Machine-learning estimates, not calculations

ML-estimated hybrid DFT (HSE06) run on 2H-WSe2, Be_W–Ga_W pair finished: pairing energy (positive if bound) for Be_W^{-2} + Ga_W^{-1} -> (Be_W-Ga_W)^{-3} = -0.2 eV
surrogate hybrid DFT (HSE06) run on monoclinic HfO2, W_Hf–Na_i pair finished: pairing energy (positive if bound) for n-type limit, E_F = E_c = 1.02 eV
ML-estimated hybrid DFT (HSE06) run on monoclinic ZrO2 (#14), carbon interstitial paired with a vanadium interstitial finished: pairing energy (positive if bound) for C_i^{+1} + vanadium_i^{+2} -> (C_i-vanadium_i)^{+3} = 0.37 eV
ML-hybrid DFT (HSE06) run on 4H-SiC, S_Si–Te_Si pair (remark: shallow levels aren't counted) finished: (+2/+1) double donor level above the valence band = 2.22 eV
ML-estimated hybrid DFT (HSE06) run on zinc oxide (ZnO), Na_Zn–Si_O pair (remark: shallow levels aren't counted) finished: (0/-1) acceptor level above the valence band = 2.06 eV
ML-estimated hybrid DFT (HSE06) run on magnesium oxide (MgO), Mn_i–N_i pair (remark: shallow levels aren't counted) finished: (-1/-2) double acceptor level below the conduction band = 0.01 eV
surrogate DFT (r2SCAN) run on SiO2 (P3221), N migration by the interstitial mechanism, α-quartz, charge +1 finished: migration barrier = 1.48 eV
ML-predicted hybrid DFT (HSE06) run on β-Si3N4 (P63/m), Sn on Si's site next to interstitial Si finished: pairing energy (positive if bound) for Sn_Si^{0} + Si_i^{0} -> (Sn_Si-Si_i)^{0} = 2.06 eV
surrogate hybrid DFT (HSE06) run on diamond cubic Si (Fd-3m), interstitial O next to interstitial O finished: pairing energy (positive if bound) for O_i^{0} + O_i^{0} -> (O_i-O_i)^{0} = 0.64 eV
ML-predicted hybrid DFT (HSE06) run on θ-Al2O3, P_i diffusion, q=+3 finished: migration barrier = 1.93 eV
ML-DFT (r2SCAN) run on gallium antimonide (GaSb), Br_i diffusion, q=+1 finished: migration barrier = 1.07 eV
ML-estimated hybrid DFT (HSE06) run on h-BN (P6_3/mmc), Zn-on-B substitution adjacent to H at an interstitial site finished: pairing energy (positive if bound) for Zn_B^{-1} + H_i^{+1} -> (Zn_B-H_i)^{0} = 2.56 eV